Estimates, from a fitted model

Example 2.3. YGaSnO4 has an ML-estimated fundamental band gap of 3.55 eV.
Example 2.3. Sr0.85Ca0.15SnO3 (space group Pnma) has an ML-estimated fundamental band gap of 4.33 eV.
Example 2.3. SnS1.1Se0.9 has an ML-estimated fundamental band gap of 1.82 eV.
Example 2.3. Zn0.4Hg0.6Ga2Te4 has an ML-estimated fundamental band gap of 1.67 eV.
Example 2.3. BaZnSn0.2Ge0.8Se4 has an ML-estimated fundamental band gap of 2.44 eV.
Example 2.3. YMgP4 has an ML-estimated fundamental band gap of 0.95 eV.
Example 2.3. Ba2Zn3H10 has an ML-estimated fundamental band gap of 3.99 eV.
Example 2.3. ScPSe4 has an ML-estimated fundamental band gap of 1.73 eV.
Example 2.3. Sb0.08Bi1.92S2O has an ML-estimated fundamental band gap of 1.14 eV.
Example 2.3. AlTe has an ML-estimated fundamental band gap of 2.19 eV.
Example 2.3. Cs1.9Rb0.1S has an ML-estimated fundamental band gap of 3.65 eV.
Example 2.3. PbSe0.46S0.54 has an ML-estimated fundamental band gap of 0.00 eV.